Values estimated by a neural network for known or invented materials:

Pt<sub>3</sub>Pd<sub>3</sub>In<sub>2</sub> intermetallic [C2/m] by ML-r2SCAN meta-GGA -> formation energy from the elements -0.44 eV/atom
potassium tantalum sulfide (K<sub>3</sub>TaS<sub>4</sub>) [Pnma] by ML-r2SCAN meta-GGA -> r2SCAN electronic dielectric constant 3.55
CdPb gate on HfO<sub>2</sub>, interfacial oxygen 2 nm⁻² by ML-r2SCAN meta-GGA (remark: a learned potential made the glass) -> unrelaxed work of adhesion 1.73 J/m²
actinium strontium nitride (AcSrN<sub>3</sub>) [C2/m] by ML-r2SCAN meta-GGA -> hole effective mass 1.41 m_0